Machine-learning estimates, not calculations

Pm-3m SrHg(110) on Fm-3m Ag(100) by estimated r²SCAN+rVV10 => work of separation 1.7 J/m²
K(110) on ScN(001) (rock salt structure) by estimated r²SCAN+rVV10 (remark: this method failed its lab check) => work of separation 0.4 J/m²
TiSe₂ (0001) (P3̄m1) on top of LaYO₃ (001) (Pnma) by estimated r²SCAN+rVV10 (remark: this method failed a lab check: work of separation) => work of separation 0.6 J/m²
YB₆ (110) (Pm3̄m) on top of LiAlSi (100) (F4̄3m) by estimated r²SCAN+rVV10 (remark: this method failed a lab check: work of separation) => work of separation 2.3 J/m²